Estimates, from a fitted model

ML-estimated band gap [eV]:
Pb0.91Cd0.09Te: 0.34
VCl0.6I2.4: 1.19
K2PAu0.9C0.1: 1.31
ZnSi0.98Sb0.02As2: 1.81
Te4Cd2AgGa: 1.17
Ba3P2.85Sb0.15N7: 3.77
HfS1.7Te0.3: 1.10
FeAs2Pb2O8: 2.60
Ge0.97Si0.03Te: 0.67
CeMgAgS3: 2.14
Eu2FeGe2Se6O: 1.74
CsCe0.97Pr0.03CdSe3: 2.35
P1.84Nb0.16Pb2O7: 4.11
As4Hg3Cu6Se12: 0.91
Al0.4Ga1.6Se3: 2.47
Rb4CdI6: 4.11